According to ML-r²SCAN with HSE06's shift, amorphous Ni59K31P10 oxide (remark: a learned potential made the glass; this method failed a lab check) has an estimated Tauc gap of 3.9 eV. According to ML-DFT (r2SCAN), CuAg2Si2 (P-3m1) has a plasma frequency of 6.2 eV. At the ML model of a dielectric-dependent hybrid with spin–orbit coupling level, the AgNbO3–YLuO3 heterointerface on PbSnO3(001) (remark: this method failed a lab check) shows a hole barrier from the first layer into the second of 0.5 eV. At the ML-r²SCAN+rVV10 level, SiO2-Al2O3-P2O5 glass (molar ratio 92.5:5.9:1.6) (remark: a learned potential made the glass) shows a Young's modulus of 70 GPa. At the ML-DFT-PBEsol level, the Nb6ON2(11-21) surface (#162) shows a surface energy of 2.4 J/m². At the ML-DFT (r2SCAN) level, Ta4C3 (I4/mmm) shows an estimated band gap of 0.0 eV. According to ML-DFT (r2SCAN), Ta2O5–SiO2 glass (38.9 mol% Ta2O5, 61.1 mol% SiO2) (remark: a learned potential made the glass) has a formation energy of -2.9 eV/atom. At the ML-r²SCAN+rVV10 level, K3RbTl2Br6 (Pmc21) shows an electron effective mass of 0.7 electron masses. At the ML-DFT (r2SCAN) level, Sc6Rh8Pb3 (P-3m1) shows a plasma frequency of 2.3 eV. At the ML-r²SCAN+rVV10 with HSE06 band edges level, Cmc21 Bi2SiO5(110) on Fm-3m SrS(100), fit 2 shows a valence offset (film less substrate) of -1.2 eV. According to ML-r²SCAN+rVV10 with HSE06 band edges, a RbSmO2(10-14) [R-3m]/CdCN2(01-12) [R-3m] heterostructure (remark: 4f levels left out) has a valence offset (film less substrate) of -0.4 eV. According to ML-hybrid DFT (HSE06), Y2Zr11Ti4Mn2N12 (Pnma) has an estimated band gap of 0.0 eV. At the ML-r²SCAN+rVV10 level, F-43m ZnSe(111)A on I41/amd HfSiO4(110) (remark: this method failed a lab check) shows a work of separation of 0.5 J/m². According to ML-r²SCAN+rVV10, BaNb4O6(001) [P4/mmm] on SiSe2(010) [Ibam] (remark: this method failed a lab check) has a work of separation of 0.6 J/m². At the ML-r²SCAN+rVV10 level, HfO2–Al2O3–TiO2–SiO2 glass (48.5 mol% HfO2, 18.3 mol% Al2O3, 16.6 mol% TiO2, 16.6 mol% SiO2) (remark: a learned potential made the glass) shows a Young's modulus of 132 GPa. At the ML-hybrid DFT (HSE06) level, LiScSbAsSe5 (P-6) shows an estimated band gap of 1.2 eV. According to ML-DFT (r2SCAN), a crystalline Zr3TiN4/amorphous HfO2 gate stack (remark: a learned potential made the glass; this method failed a lab check) has an effective work function of 3.5 eV. At the ML-r²SCAN+rVV10 with HSE06 band edges level, the X1 oxyorthosilicate-type La2SiO5(−101)–Tl(0001) interface shows an electron barrier of 2.5 eV. At the ML-r²SCAN+rVV10 level, Sr2NI(10-11) [R-3m] on Ba2ZrO4(001) [I4/mmm] (remark: this method failed a lab check) shows a work of separation of 0.3 J/m². According to ML-DFT (r2SCAN), Mg2Ga2O3 (#11) has a bulk modulus of 96 GPa. According to ML-HSE06 on a learned potential's paths, O vacancy (Vac(O)) diffusion in CsSiB3O7 (#33) (ion charge: -2, path: the easiest) has a migration barrier of 0.8 eV. At the ML-DFT (r2SCAN) level, a neutral Sr vacancy defect in SrZnSe2O7 (#83) (Sr-rich growth conditions) shows a formation energy of 11.4 eV. At the ML-DFT (r2SCAN) level, the MnAg(10-14) surface (#166) shows a work function of 4.0 eV. According to ML-r²SCAN+U and HSE06, Ba2TmWO6 (C2/m) has a static dielectric constant of 28.